Estimates from a network trained on simulations for known or invented materials.

With ML-r2SCAN+rVV10, we obtain for the (100) facet of Ca3 O3 Sc2 V1 (Pm-3m) a work function of 2.67 eV. Calculations on the (001) facet of Al1 Ge1 P3 (Pnma) (from the bulk band edges) with ML-r2SCAN meta-GGA yield an ionization potential of 5.07 eV. Calculations on the In0.4375Al0.5625As0.4375P0.5625/Al0.1875In0.8125As heterojunction, coherently strained to (001)-oriented InP with ML-HSE06 + spin-orbit coupling (remark: this method failed a lab check) yield a hole barrier from the first layer into the second of -0.40 eV. Calculations on La2 Mg3 N4 (R-3m) with ML-r2SCANh yield a static dielectric constant of 34.9. Calculations on Sc0.61Si0.39O0.87N0.55 glass with ML-r2SCAN+rVV10 (remark: a learned potential made the glass) yield a formation energy of -2.68 eV/atom. With ML-r2SCAN meta-GGA, we obtain for a Vac_N^{0} center in Al2 Ge1 N4 Zn1 (I-42m) (under nitrogen-rich conditions) a formation energy of 4.76 eV. Calculations on the (114) facet of copper gallium diselenide (CuGaSe2) (I-42d) (from the bulk band edges) with ML-r2SCAN meta-GGA yield an ionization potential of 4.99 eV. Calculations on Zn2TiF8 (C2/m) with ML-HSE06 hybrid DFT yield an estimated band gap of 5.60 eV. Calculations on As1 Ba1 F4 Mn2 Se3 (Cmc21) (absolute temperature 300 K) with ML-r2SCAN+rVV10 yield an isotopically pure lattice thermal conductivity of 1.19 W/(m K). With ML-HSE06 hybrid DFT, we obtain for Ta2O5–Ga2O3–Sc2O3 glass (52 mol% Ta2O5, 25 mol% Ga2O3, 23 mol% Sc2O3) (remark: a learned potential made the glass) an estimated gap with tail states of 4.80 eV. With ML-r2SCAN with HSE06 band edges, we obtain for a Vac_Se center in Lu1 Sb1 Se1 (P213) (remark: further charges may be stable) a transition level above valence band (+1/0) of 0.58 eV. Calculations on the (100) surface of InGe7 (P-43m) with ML-r2SCAN meta-GGA yield a surface energy of 0.79 J/m².